Neural-network predictions (not simulated directly).

Calculations on Bi3In5O12 [Ia-3d] with ML-HSE06+D3 (remark: without LO-TO splitting) yield a highest phonon wavenumber at q = 0 (without LO–TO splitting) of 675 cm^-1.

With ML-r2SCAN meta-GGA, we obtain for Al(NO₃)₃ [P6₃, no. 173] (remark: without LO-TO splitting) a highest phonon wavenumber at q = 0 (without LO–TO splitting) of 1584 cm^-1.

Calculations on CoAl₃SiN₅ [Cm, no. 8] with ML-r2SCAN meta-GGA (remark: without LO-TO splitting) yield a highest phonon wavenumber at q = 0 (without LO–TO splitting) of 893 cm^-1.

Calculations on RbKUBr₆ [P-31c, no. 163] with ML-r²SCAN+U+rVV10 (remark: without LO-TO splitting) yield a highest phonon wavenumber at q = 0 (without LO–TO splitting) of 205 cm^-1.

With ML-r2SCAN meta-GGA, we obtain for MgZn₂Pt₃S₉ [R32, no. 155] (remark: without LO-TO splitting) a highest phonon wavenumber at q = 0 (without LO–TO splitting) of 395 cm^-1.

Calculations on NbBiS₄ [P2/m, no. 10] with ML-r²SCAN+rVV10 (remark: without LO-TO splitting) yield a highest phonon wavenumber at q = 0 (without LO–TO splitting) of 349 cm^-1.

Calculations on RhVO4 [I41md] with ML-r2SCAN meta-GGA (remark: without LO-TO splitting) yield a highest phonon wavenumber at q = 0 (without LO–TO splitting) of 783 cm^-1.

With ML-r²SCAN+rVV10, we obtain for CsRbSn₂I₆ [P-1, no. 2] (remark: without LO-TO splitting) a highest phonon wavenumber at q = 0 (without LO–TO splitting) of 135 cm^-1.